Interstitial phosphorus (P<sub>i</sub>) diffusion in C<sub>4</sub>H<sub>18</sub>N<sub>2</sub>O<sub>9</sub>P<sub>2</sub> (P-1) (ion charge: 2, path: the easiest) was studied in ML-r2SCAN+U on a learned potential's paths, where its E<sub>mig</sub> equals 1.0 eV.
V<sub>Ca</sub> migration in Ca<sub>3</sub>PbSe<sub>4</sub> (I4/mmm) (ion charge: 2, path: the easiest) was studied in ML-HSE06 on a learned potential's paths, where its E<sub>mig</sub> equals 1.5 eV.